Every entry in this file is a machine-learned estimate of what the listed functional would return, not a calculated or measured result. Some random noise has been added.

If you need the segregation energy per atom (most stable interface position minus a position inside the semiconductor) for the CaSi/Si(110) interface with Sb on the Si sublattice (remark: an idealized interface), ML-estimated r2SCAN gives -1.05 eV.
Estimated interfacial segregation energy for the B_i defect located at the Ge(110)/Zr5Si3 boundary (remark: an idealized interface) (ML-estimated r2SCAN): -4.7 eV.
ML-estimated r2SCAN interface segregation energy (referenced to the dopant inside the semiconductor, negative if the best interface site attracts it) for In substituting for Si at the interface of Si(111) with an overlayer of YGe (remark: an idealized interface): -1.6 eV.
Going by ML-estimated r2SCAN, the interfacial dopant segregation energy for interstitial Pd at the interface that Si(001) forms with WSi2 (remark: an idealized interface) should be -2.0 eV.
The ML-estimated r2SCAN functional places the segregation energy (best interface site versus semiconductor bulk, negative values favour pile-up) for an extra Co atom between lattice sites at the plane of contact between LaPd3 (relaxed from COD 1523422) and Si(001) (remark: an idealized interface) at about -2.1 eV.
The table lists the ML-estimated r2SCAN segregation energy (final minus initial energy as the dopant leaves the semiconductor interior for the best interface site) for the W interstitial at the interface between ZrSi2 and SiGe(001) (remark: an idealized interface) as -2.2 eV.
The ML-estimated r2SCAN value of the segregation energy per dopant atom for Co at an interstitial site at the junction of ZrC and Si(110) (remark: an idealized interface) is -2.1 eV.
Entry for an extra Mn atom between lattice sites at the amorphous Si0.7Ge0.3O2/Si(001) interface (remark: an idealized interface; a learned potential made the glass): ML-estimated r2SCAN energy of segregation (dopant at the optimal interface site minus dopant in the semiconductor) = -0.25 eV.
For a system consisting of one Mn atom in an interstitial position at the interface between V3Ir and Ge(001) (remark: an idealized interface), the ML-estimated r2SCAN best-site segregation energy is -3.3 eV.
Within the ML-estimated r2SCAN approximation, the interfacial segregation energy (energy at the preferred interface site, taking the semiconductor interior as zero) for the Na_i defect at the buried interface of NiGa-covered Si(001) (remark: an idealized interface) takes the value -1.6 eV.
Next is Zr (hcp) on Si(111) with the C_Si substitutional defect at the interface (remark: an idealized interface), where ML-estimated r2SCAN puts the segregation energy (dopant energy at the best interface site minus that inside the semiconductor) at -0.9 eV.
At the ML-estimated r2SCAN level, the segregation energy (minimum dopant energy over interface sites minus its energy within the semiconductor) for ScP on Si(001) with the Ti_i defect at the interface (remark: an idealized interface) is about -0.23 eV.
Note on interstitial Au at the interface between Ta5Si3 and Si(111) (remark: an idealized interface): dopant segregation energy with ML-estimated r2SCAN is about -1.8 eV.
[ML-estimated r2SCAN] The bulk-to-interface transfer energy (dopant energy at the best interface site minus that in the semiconductor) for Sn at a site normally held by Si at the K (bcc)/Si(001) interface (remark: an idealized interface) is -0.9 eV.
The short answer is that the ML-estimated r2SCAN segregation energy (minimum dopant energy over interface sites minus its energy within the semiconductor) for Au at an interstitial site at the buried interface of amorphous TaYO4-covered Si(001) (remark: an idealized interface; a learned potential made the glass) is -1.88 eV.
[ML-estimated r2SCAN] The energy of segregation (dopant at the optimal interface site minus dopant in the semiconductor) for interstitial vanadium in the interfacial region of Cr (bcc)/Ge(111) (remark: an idealized interface) is -2.8 eV.
If ML-estimated r2SCAN is used for one Fe atom in an interstitial position in the interfacial region of ScNi2Ga (relaxed from COD 1523490)/Si(001) (remark: an idealized interface), the resulting bulk-to-interface segregation energy is about -1.8 eV.
